For HfSiAs: ML-estimated thermal conductivity ≈ 11 W/(m K)
The ML-estimated zero-frequency dielectric constant of NaNi2N4 [Pnma] equals 11.1.
The ML-estimated band gap energy of SrSbO₂N is generally given as 2.68 electronvolts.
Nb6Os exhibits an ML-estimated hardness of 5.1 gigapascals.
Bear in mind that Ba2Cr2Nd4O13Pd2 has an ML-estimated rigidity of 55 GPa.
% Sr₂Al: ML-estimated Debye temperature = 188 kelvins
As discussed, the ML-estimated highest phonon frequency of LiBrO3 is 806 cm⁻¹.
IIRC the ML-estimated θ_D of SrNiSn₂ is around 255 K.
At 300 K, Ni₇Te₆F₂O₁₈ has an ML-estimated static dielectric constant of 10.9.
Table 1. Selected properties of HfTaTi. ML-estimated Debye temperature: 160 K
If I recall correctly, AuBiTe (No. 15) has an ML-estimated hardness of 1.89 GPa.
The reference value for the ML-estimated volume per atom of Mg16Nb5N19 is 11.2 Å³.
Typical ML-estimated bandgap of Ba₀.₁Sr₀.₉HfCdS₄: 2.59 eV
The ML-estimated elastic constant C12 of Ni2AlB2C (I4/mmm) is of order 179 GPa.
In addition, the ML-estimated Young modulus of Ga0.9Ir0.1 is 150 gigapascals.
Similarly, the ML-estimated refractive index n of Na₂MoH₄S₆ is 2.17.